A fitted model's guesses (not calculations)

In₂AlSb₃ (space group I4̄m2, tetragonal), antimony-on-aluminum antisite
functional: ML-DFT-HSE06
remark: further charges may be stable
charge-state transition level (+/0) referenced to the VBM: 0.63 eV

wurtz-stannite Cu₂CdSiSe₄, magnesium substitutional on copper
functional: ML-r2SCAN with HSE06 band edges
remark: further charges may be stable
charge-state transition level (+/0) referenced to the VBM: 1.56 eV

ScO₂ (scandium dioxide) (space group C2/c, monoclinic), nitrogen substitutional on oxygen
functional: ML-DFT-HSE06
remark: further charges may be stable
charge-state transition level (+/0) referenced to the VBM: 2.01 eV

ZrO₂ (zirconia) (space group P2₁/c, monoclinic), chlorine substitutional on oxygen
functional: ML-r2SCAN with HSE06 band edges
remark: further charges may be stable
charge-state transition level (+/0) referenced to the VBM: 4.84 eV

KBiTe2 (space group R-3m), Fe on Bi's site
functional: ML-DFT-HSE06
remark: further charges may be stable
charge-state transition level (+/0) referenced to the VBM: 0.01 eV

Y₂Hf₂TiIn₃N₉ (space group P2₁/c, monoclinic), nitrogen self-interstitial
functional: ML-r2SCAN with HSE06 band edges
remark: further charges may be stable
charge-state transition level (+/0) referenced to the VBM: 0.82 eV

ordered InAs₀.₅P₀.₅ (space group R3m, rhombohedral), tin substitutional on indium
functional: ML-r2SCAN+rVV10 with HSE06 band edges
remark: further charges may be stable
charge-state transition level (+/0) referenced to the VBM: 0.83 eV

BeCl2 (space group Ibam), Fe on Be's site
functional: ML-r2SCAN+rVV10 with HSE06 band edges
remark: further charges may be stable
charge-state transition level (+/0) referenced to the VBM: 1.97 eV

BaMg2As2 (space group P-3m1), Al on Mg's site
functional: ML-DFT-HSE06
remark: further charges may be stable
charge-state transition level (+/0) referenced to the VBM: 1.67 eV

Sc₂WO₆ (space group P4₂/mnm, tetragonal), interstitial hydrogen atom
functional: ML-DD-RSH-CAM
remark: further charges may be stable
charge-state transition level (+/0) referenced to the VBM: 3.83 eV

V2CrO8 (space group Cm), Cl on O's site
functional: ML-DFT-HSE06
remark: further charges may be stable
charge-state transition level (+/0) referenced to the VBM: 1.43 eV

Cs₃BiO₄ (space group P1̄, triclinic), oxygen self-interstitial
functional: ML-DFT-HSE06
remark: further charges may be stable
charge-state transition level (+/0) referenced to the VBM: 0.98 eV

NaInSe₂ (space group P4₁, tetragonal), magnesium substitutional on sodium
functional: ML-DD-RSH-CAM
remark: further charges may be stable
charge-state transition level (+/0) referenced to the VBM: 2.73 eV

Pb₂(InO₃)Br (space group P321, trigonal), fluorine substitutional on oxygen
functional: ML-DFT-HSE06
remark: further charges may be stable
charge-state transition level (+/0) referenced to the VBM: 2.97 eV

Zn3Si4NiN8 (space group P21/c), N vacancy
functional: ML-DD-RSH-CAM
remark: further charges may be stable
charge-state transition level (+/0) referenced to the VBM: 3.06 eV

MgGaCrO₄ (space group Imma, orthorhombic), carbon substitutional on magnesium
functional: ML-DFT-HSE06
remark: further charges may be stable
charge-state transition level (+/0) referenced to the VBM: 3.17 eV